ML estimates for possibly hypothetical materials.

LaRu2(111) contact on HfSe3(001)
functional: ML-r²SCAN+rVV10 with HSE06 band edges
remark: this method failed a lab check
n-type Schottky barrier: 0.10 eV

1L WS2/amorphous Ta0.7Ca0.3O2.05 interface
functional: ML-r²SCAN with hybrid band edges
remark: a learned potential made the glass; this method failed a lab check
electron barrier from WS2 into Ta0.7Ca0.3O2.05: 1.43 eV

ScNiIr2 (P4/mmm)
functional: ML-r2SCAN
estimated Eg: 0.00 eV

GeRhSe (Pbca), (001) surface
functional: ML-r²SCAN+rVV10
ionization potential (IP): 5.43 eV